formula & symmetry & method & mean electron mass [m_e] \\
\hline
Ca6Mg7H26 (calcium magnesium hydride) & C2/m & ML-DFT-r2SCAN & 0.89 \\